Neural-network predictions for real and hypothetical materials.

| formula | theory | remark | interfacial work of separation [J/m2] |
|---|---|---|---|
| CrSi2 (10-10) on an orthorhombic BaTiO3 (100) substrate | ML-r2SCAN+rVV10 | this method failed a lab check | 2.19 |